Rough figures, taken from calculations and perturbed at random

- α-quartz silicon dioxide (P3221, no. 154), defect pair of carbon substituting for silicon and a native oxygen interstitial (C_Si–O_i): approximate HSE06 hybrid DFT pairing energy (neutral pair from neutral constituents, positive means attraction) 0.83 eV
- gallium(III) nitride, defect pair of scandium substituting for gallium and a fluorine interstitial (Sc_Ga–F_i): approximate HSE06 hybrid DFT (remark: Sc_Ga–F_i can rearrange into a lower defect; F_i can rearrange into a lower defect) pairing energy (neutral pair from neutral constituents, positive means attraction) 0.2 eV